Estimates from a network trained on simulations for materials that may not exist (not first-principles results):

ML-r2SCAN gives non-crystalline Ni0.62N0.19Zn0.19 (remark: a learned potential made the glass) an E_form of 0.02 eV atom⁻¹.
ML-r2SCAN+rVV10 gives non-crystalline W0.74Na0.26O2.35 (remark: a learned potential made the glass) a density ρ of 5.28 g/cc.
an ML model of a dielectric-dependent hybrid + spin-orbit coupling predicts that Ba0.5Ca0.5GeO3/CaTiO3 on PbZr0.25Ge0.75O3(001) (remark: this method failed a lab check) has a valence band offset Ev(Ba0.5Ca0.5GeO3) − Ev(CaTiO3) of -0.03 eV.
ML-r2SCAN+rVV10 predicts that RuAl(110) on MgO(001) (rock salt structure) (remark: this method failed a lab check) has an interfacial work of separation of 0.88 J/m2.
ML-r2SCAN+rVV10 gives Sc2Te2Se in R-3m a κL (avg., isotopically pure, 300 K, r2SCAN-BTE) of 5.3 W/m-K.
ML-r2SCAN predicts that amorphous W53Zr32Al15 (remark: a learned potential made the glass) has an E_form of 0.17 eV atom⁻¹.
ML-r2SCAN gives a crystalline Nb3VN4 gate on a-HfO2 (remark: a learned potential made the glass; this method failed a lab check) a WF_eff of 3.74 eV.
ML-r2SCAN gives a Mo3Co gate on a-SiO2 (remark: a learned potential made the glass; this method failed a lab check) a WF_eff of 4.09 eV.
ML-r2SCAN predicts that the (112) Na4Au2Se surface in P4/nmm has a γ_surf of 0.34 J/m2.
ML-r2SCAN+rVV10 gives Cs5SnAs3 in Pnma an electron effective mass of 1.29 m_0.
an ML model of a dielectric-dependent hybrid + spin-orbit coupling gives a β-Al1.25In0.5Ga0.25O3/β-Al0.75In0.5Ga0.75O3 heterostructure, strained to β-Ga2O3 (010) (remark: this method failed a lab check) a valence band offset Ev(β-Al1.25In0.5Ga0.25O3) − Ev(β-Al0.75In0.5Ga0.75O3) of -0.18 eV.
ML-r2SCAN gives AgPt on amorphous HfSiO4 (remark: a learned potential made the glass) an ideal work of separation with unrelaxed surfaces of 0.54 J/m2.